Formula, Space group, System, Functional, Remark, Result
R-3m CdCl2(0001) on P63/mmc BaAgP(10-10), -, -, ML-r2SCAN+rVV10, this method failed a lab check, W_sep 0.26 J/m²
La25.6Si14.4O45.6N14.4 glass, -, -, ML-DFT-r2SCAN, a learned potential made the glass, formation energy per atom -2.93 eV/atom
phosphorus-sulfur glass (7 at.% P and 93 at.% S), -, -, ML-r2SCAN with HSE06's shift, a learned potential made the glass; this method failed a lab check, estimated E_Tauc 2.60 eV
monoclinic LiSrBiMoO6, P2_1/m, "neutral O-site vacancy, under oxygen-rich conditions", ML-DFT-r2SCAN, -, formation energy 3.83 eV
HfZr6SnB2N4, P3m1, -, ML-DFT-r2SCAN, -, G 132 GPa
monoclinic Mg2V2O7, C2/c, -, ML-DFT-r2SCAN, -, high-frequency dielectric constant ε_∞ (r2SCAN) 3.36
ZrGe2/InAlAs2 (001), -, -, ML-DFT-r2SCAN, -, interfacial energy 0.07 J/m²
KY2PTe2, P-3m1, "Si on P's site, in the growth that favours it most", ML-r2SCAN with HSE06 band edges, further charges may be stable, defect formation energy E^f for a mid-gap Fermi level 0.89 eV
amorphous Cu47Si25Ca22Co6 oxide, -, -, ML-DFT-r2SCAN, a learned potential made the glass, dielectric constant κ (static) 10.3
"SrHf0.5Sn0.5O3/KTaO3, coherently strained to (001)-oriented AgTa0.75Nb0.25O3", -, -, an ML model of a dielectric-dependent hybrid + spin-orbit coupling, this method failed a lab check, conduction-band offset (KTaO3 minus SrHf0.5Sn0.5O3) -2.80 eV
bilayer Nb3TeCl7, -, -, ML-r2SCAN+rVV10, this method failed a lab check, work of separation W_sep 0.235 J/m²
Ta-Pb-Ge-O glass (cation ratio Ta:Pb:Ge = 73:17:10), -, -, ML-r2SCAN with HSE06's shift, a learned potential made the glass; this method failed a lab check, estimated E_Tauc 4.48 eV
Ga7Si8AsO28, P1, -, ML-DFT-r2SCAN, -, estimated E_g 3.87 eV
monoclinic Sc6AuZn3, P2_1/m, -, ML-DFT-r2SCAN, -, unscreened plasma frequency 1.57 eV
interface between Rh (001) and SnO2 (110), -, -, ML-r2SCAN+rVV10, this method failed a lab check, W_sep 2.03 J/m²
monoclinic Hf5ThC6, C2/m, -, ML-DFT-r2SCAN, -, electron-phonon resistivity at 300 K 23.1 uOhm cm
CaPb3Te4, Cmmm, -, ML-DFT-r2SCAN, -, high-frequency dielectric constant ε_∞ (r2SCAN) 15.9
Al-Ge-Mg-O glass (cation ratio Al:Ge:Mg = 53:24:23), -, -, an ML model of a learned potential, -, density 3.16 g/cm³
hexagonal ScRuPdSn, P6_3/mmc, -, ML-DFT-r2SCAN, -, G 53 GPa
"VIr3/Si (001), with C segregation", -, -, ML-r2SCAN with HSE06 band edges, this method failed a lab check, Schottky barrier to the conduction band 0.70 eV
Al0.5Ga0.5P/In0.25Al0.375Ga0.375P on Al0.0625Ga0.9375P(001), -, -, ML-HSE06 + spin-orbit coupling, this method failed a lab check, conduction-band offset (In0.25Al0.375Ga0.375P minus Al0.5Ga0.5P) 0.00 eV
orthorhombic Pb2SbF7, Fmm2, antisite Pb on the F sublattice, ML-DFT-HSE06, further charges may be stable, E(0/-) - E_VBM 3.25 eV
Si19.2La18.5O54.9N7.5 glass, -, -, ML-DFT-r2SCAN, a learned potential made the glass, estimated E_gap (incl. tail states) 3.75 eV
bcc Ta, -, dilute solid solution of antimony, ML-DFT-r2SCAN, -, dissolution energy from the elemental solute -0.46 eV
orthorhombic MgHg2S3 (100), Cmc2_1, from the bulk band edges, ML-DFT-HSE06, -, E_vac − E_VBM 6.57 eV
tetragonal YBi2Cu2O4Se2, I4/mmm, -, ML-r2SCAN+rVV10, -, mean linear CTE at 300 K 12.5 ppm/°C
trigonal Li7YZr2N6, P-31m, "Li hopping between interstitial positions, ion charge: 2, path: the easiest", ML-r2SCAN on a learned potential's paths, -, migration energy ΔE_m 0.68 eV
monoclinic C7H7MnN7O (010), Cc, -, ML-RPBE, -, E_ads(H) from RPBE 0.34 eV
NiAs/6H-SiC (000-1), -, -, ML-r2SCAN with HSE06 band edges, this method failed a lab check, Schottky barrier to the conduction band 1.19 eV
bilayer SiSb2Se4, -, -, ML-r2SCAN+rVV10, this method failed a lab check, work of separation W_sep 0.313 J/m²
ErAu on AlN(000-1), -, -, ML-r2SCAN with HSE06 band edges, this method failed a lab check; 4f levels left out, Schottky barrier to the conduction band 2.00 eV
Mg30MnCrO32, P4/mmm, -, ML-DFT-HSE06, -, estimated E_g 2.85 eV